ML estimates:

Calculations on Pb(111) on a PbO(001) substrate with ML-r2SCAN+rVV10 (remark: this method failed a lab check) yield a work of separation (WoS) of 0.33 J/m².